formula & symmetry & theory & plasma frequency [eV] \\
\hline
rhombohedral Mn₂CoIr₂RhO₁₂ & R-3m, no. 166 & ML-r2SCAN+U & 1.5 \\
orthorhombic Mg₂RuSi & Fmm2, no. 42 & ML-DFT-r2SCAN & 3.6 \\
rhombohedral ordered HfAs₀.₅P₀.₅ & R3m, no. 160 & ML-DFT-r2SCAN & 1.8 \\
USc5C5 & C2/m & ML-DFT-r2SCAN & 1.7 \\